Q: What does ML-r²SCAN+rVV10 give for W(110) on CaZrO3(001) (orthorhombic perovskite structure) (remark: this method failed a lab check)?
A: The work of separation is 2.0 J/m².

Q: What does ML-r²SCAN+rVV10 give for a Mo(110) coating on Pd₂Si(0001) (remark: this method failed a lab check)?
A: The work of separation is 3.7 J/m².

Task: estimate the ML-r²SCAN+rVV10 result for a Cr(110) coating on CeO₂(110) (remark: this method failed a lab check).
Answer: work of separation 2.5 J/m²

Task: estimate the ML-r²SCAN+rVV10 result for a Ti(0001) coating on HfN(110) (remark: this method failed a lab check).
Answer: work of separation 4.6 J/m²